Learned estimates of DFT results for real and hypothetical materials (not first-principles results):

According to ML-r²SCAN, La6Mg22Tl (#225) has an ωp of 2.01 eV.

According to ML-r²SCAN, Pt3La on amorphous HfSiO4 (remark: a learned potential made the glass) has a work of adhesion Wad for rigid separation of 1.58 J m-2.

According to ML-r²SCAN, Pd3ZrMn8 (#156) has a rigidity modulus of 60 GPa.

At the ML-HSE06 level, C3H5N5O (P21/c) shows a predicted band-gap energy of 4.89 eV.

According to ML-r²SCAN, glassy iron-boron-carbon (81 at.% Fe, 11 at.% B and 8 at.% C) (remark: a learned potential made the glass) has a mass per unit volume of 7.38 g/cm3.

According to ML-r²SCAN, La3CrS6 (P-1) has a static εr of 18.7.

At the ML-r²SCAN level, Y2Pd2Bi (Immm) shows a rigidity modulus of 26.5 GPa.

At the ML-r²SCAN level, glassy iron-silicon-boron (87 at.% Fe, 7 at.% Si and 6 at.% B) (remark: a learned potential made the glass) shows a mass per unit volume of 7.33 g/cm3.

According to ML-r2SCAN+rVV10, amorphous Si82Y18 oxynitride with 62% N (remark: a learned potential made the glass) has an elastic modulus (E) of 163 GPa.

According to ML-r2SCAN+rVV10 with HSE06 band edges, P63/mmc Zr(10-11) on C2/m BaBiO3(001) (remark: this method failed a lab check) has an n-type Schottky barrier of -0.39 eV.

At the ML-r²SCAN level, the (110) surface plane of TlInS2 (thallium indium sulfide) (#140) shows a valence band maximum below the vacuum level of 4.91 eV.

According to ML-r²SCAN, Sc3AuO (#74) has a predicted band-gap energy of 0.00 eV.